Machine-learning estimates, not calculations

Formula, Case, Method, Remark, Thermodynamic +2/+1 level above the valence band [eV]
α-Al2O3, nearest-neighbour pair of the F_i defect and the Li_i defect, ML-estimated HSE06, shallow levels aren't counted, 0.37